| formula | space group | case | theory | remark | result |
|---|---|---|---|---|---|
| Ba2VO2F5 | P-1 | - | ML-HSE06 hybrid DFT | - | optical dielectric constant 2.61 |
| Bi(0001) coating on W5Si3-type Mo5Si3(101) | - | - | ML-r²SCAN+rVV10 | this method failed a lab check | work of separation (WoS) 1.54 J m⁻² |
| Ni3Si on InGaP2(110) | - | - | ML-r2SCAN meta-GGA | - | interfacial energy γ 1.00 J m⁻² |
| Mn3Co2SiC | Fd-3m | (110) surface | ML-DFT (PBEsol) | - | surface energy 2.82 J m⁻² |
| N2Mg2Ag(101) surface | I4/mmm | - | ML-r2SCAN meta-GGA | - | vacuum work function 4.04 eV |
| crystalline Ti3Mg electrode on HfO2 | - | - | ML-r2SCAN meta-GGA | a learned potential made the glass; this method failed a lab check | Φ_m,eff 3.56 eV |
| ZnIn4PtSe7S2 | Imma | - | ML-r²SCAN+rVV10 | - | estimated energy gap 0.32 eV |
| NiAl(110) on Li3PO4(110) (lithiophosphate structure) | - | - | ML-r²SCAN+rVV10 with HSE06 band edges | - | barrier height Φ_Bn 4.49 eV |
| P-421c Pd4S(001) contact on P-3m1 Hf2N2S(01-11) | - | - | ML-r²SCAN+rVV10 with HSE06 band edges | this method failed a lab check | barrier height Φ_Bn 0.77 eV |
| CrGa3SiNi3O11 | R-3 | 300 K | ML-r²SCAN+U | - | lattice thermal conductivity without isotope scattering 15.8 W m-1 K-1 |
| Ta2B contact on AlGaAs2(110) | - | - | ML-r²SCAN with HSE06 band edges | this method failed a lab check | barrier height Φ_Bn 0.68 eV |
| CsLaP4O12 | C2 | - | ML-HSE06 hybrid DFT | - | estimated energy gap 7.52 eV |
| HfZr2Ni4Sb4 | I-42m | - | ML-r2SCAN meta-GGA | - | lattice contribution to the thermal conductivity at 300 K (directional average, single isotope per element, r2SCAN + BTE) 8.1 W m-1 K-1 |
| amorphous Ta0.57Si0.43O2.285 | - | - | ML-r2SCAN meta-GGA | a learned potential made the glass | ΔE_f -2.93 eV per atom |
| a-Nb–Ge–W–O (16.2 at.% Nb, 7.8 at.% Ge, 4.9 at.% W and 71 at.% O) | - | - | ML-r²SCAN+rVV10 | a learned potential made the glass | energy of formation -2.42 eV per atom |
| Pm-3m Ni3Si(100) contact on Pn-3m Ag2O(100) | - | - | ML-r²SCAN+rVV10 with HSE06 band edges | this method failed a lab check | barrier height Φ_Bn -0.02 eV |
| Re(0001) coating on CrB-type TaB(101) | - | - | ML-r²SCAN+rVV10 | this method failed a lab check | work of separation (WoS) 4.94 J m⁻² |
| FePd2Be3 | P4/mmm | - | ML-r2SCAN meta-GGA | - | ΔE_f -0.38 eV per atom |
| Ra2(CO3)F2 | Pbcn | - | ML-r2SCAN meta-GGA | without LO-TO splitting | maximum zone-center phonon frequency (no LO-TO splitting) 1550 cm-1 |
| Li2Rh3Ga5(01-15) surface | R-3m | - | an ML model of the study of adsorption in HSE06+D4 (starting from r²SCAN's structures) | - | adsorption energy E_ads of CO calculated using HSE06 with the D4 dispersion correction -1.62 eV |
| Mg3TaN4(010) surface | Cmmm | - | ML-r2SCAN meta-GGA | - | meta-GGA (r2SCAN) adsorption energy for *O 0.97 eV |
| monolayer GaTe on VN(100) | - | - | ML-r²SCAN+rVV10 | - | unrelaxed separation energy per unit area 0.40 J m⁻² |
| GeSi2N4 | Fd-3m | neutral N-site vacancy (VN), N-rich | ML-r2SCAN meta-GGA | - | formation energy E_f 4.33 eV |
| RbMgAlS3(130) surface | Cmcm | - | ML-r²SCAN+rVV10 | - | surface energy 0.43 J m⁻² |
| Ba0.5Pb0.5Hf0.75Ti0.25O3/PbZr0.25Ti0.75O3 on Ba0.5Ca0.5Zr0.5Hf0.5O3(001) | - | - | an ML model of a dielectric-dependent hybrid with spin–orbit coupling | this method failed a lab check | ΔE_c (PbZr0.25Ti0.75O3 relative to Ba0.5Pb0.5Hf0.75Ti0.25O3) -0.88 eV |
| junction between GaAs0.3125Sb0.6875 and InAs0.6875P0.3125, (001) orientation, at the in-plane lattice constant of In0.375Ga0.625As | - | - | ML-HSE06 with spin–orbit coupling | this method failed a lab check | ΔE_v (GaAs0.3125Sb0.6875 relative to InAs0.6875P0.3125) 0.60 eV |
| ZnGaAsTe | Pmn21 | (010) surface | ML-r²SCAN+rVV10 | - | ionization potential 5.01 eV |
| Ra2Zr7O16 | R-3 | - | ML-r2SCAN meta-GGA | - | lattice contribution to the thermal conductivity at 300 K (directional average, single isotope per element, r2SCAN + BTE) 4.3 W m-1 K-1 |
| junction between In0.1875Ga0.8125N and Al0.625Ga0.375N, (0001) orientation, at the in-plane lattice constant of Al0.0625Ga0.9375N | - | - | ML-HSE06 with spin–orbit coupling | this method failed a lab check | ΔE_c (Al0.625Ga0.375N relative to In0.1875Ga0.8125N) 1.28 eV |
| titanium diantimonide(051) surface | Pnnm | - | ML-r²SCAN+rVV10 | - | surface energy 1.04 J m⁻² |
| HfRu contact on ZnO(000-1) | - | - | ML-r²SCAN with HSE06 band edges | this method failed a lab check | barrier height Φ_Bn 0.24 eV |
| monolayer BiOI on a Pt(100) electrode | - | - | ML-r²SCAN+rVV10 with HSE06 band edges | this method failed a lab check | barrier height Φ_Bn -0.25 eV |